Values estimated by a neural network for real and hypothetical materials

[ML-r2SCAN+rVV10] amorphous lead tungsten tellurium oxide (W/(Pb+W+Te) = 0.32, Te/(Pb+W+Te) = 0.22) (remark: a learned potential made the glass): E-modulus = 33 GPa
[ML-r2SCAN+rVV10] amorphous Se-Ge-Ga (12 at.% Ge and 4 at.% Ga, balance Se) (remark: a learned potential made the glass): E-modulus = 13 GPa
[ML-r2SCAN+rVV10] amorphous Hf77Ba23 oxide (remark: a learned potential made the glass): E-modulus = 103 GPa
[ML-r2SCAN+rVV10] amorphous hafnium silicon lutetium oxide (Si/(Hf+Si+Lu) = 0.22, Lu/(Hf+Si+Lu) = 0.04) (remark: a learned potential made the glass): E-modulus = 126 GPa
[ML-r2SCAN+rVV10] amorphous silicon zirconium lanthanum oxide (Si₀.₈Zr₀.₁₁La₀.₀₉O₁.₉₅₅) (remark: a learned potential made the glass): E-modulus = 66 GPa
[ML-r2SCAN+rVV10] amorphous hafnium lutetium oxide (Lu/(Hf+Lu) = 0.26) (remark: a learned potential made the glass): E-modulus = 142 GPa
[ML-r2SCAN+rVV10] amorphous Al-In-O (cation ratio Al:In = 65:35) (remark: a learned potential made the glass): E-modulus = 134 GPa
[ML-r2SCAN+rVV10] amorphous HfLaGaON (16.1 at.% Hf, 15.3 at.% La, 7.9 at.% Ga, 47.9 at.% O and 12.7 at.% N) (remark: a learned potential made the glass): E-modulus = 105 GPa
[ML-r2SCAN+rVV10] amorphous Zr51Fe25Hf14Sr10 oxide (remark: a learned potential made the glass): E-modulus = 118 GPa
[ML-r2SCAN+rVV10] amorphous hafnium zirconium magnesium oxide (Zr/(Hf+Zr+Mg) = 0.27, Mg/(Hf+Zr+Mg) = 0.11) (remark: a learned potential made the glass): E-modulus = 145 GPa
[ML-r2SCAN meta-GGA] amorphous Ta-Fe-Sc (18 at.% Fe and 13 at.% Sc, balance Ta) (remark: a learned potential made the glass; the modulus is about 15% above a fully relaxed glass's): E-modulus = 114 GPa
[ML-r2SCAN meta-GGA] amorphous P69Ca31 (remark: a learned potential made the glass; the modulus is about 15% above a fully relaxed glass's): E-modulus = 46 GPa
[ML-r2SCAN+rVV10] amorphous Si-W (39 at.% W, balance Si, 2.757 g/cc) (remark: a learned potential made the glass): E-modulus = 222 GPa
[ML-r2SCAN+rVV10] amorphous titanium silicon gallium germanium oxide (Si/(Ti+Si+Ga+Ge) = 0.31, Ga/(Ti+Si+Ga+Ge) = 0.25, Ge/(Ti+Si+Ga+Ge) = 0.11) (remark: a learned potential made the glass): E-modulus = 76 GPa
[ML-r2SCAN+rVV10] amorphous Si55B42Li3 oxide (remark: a learned potential made the glass): E-modulus = 44 GPa
[ML-r2SCAN+rVV10] amorphous Te-Sb-Ge (23 at.% Sb and 9 at.% Ge, balance Te) (remark: a learned potential made the glass): E-modulus = 21 GPa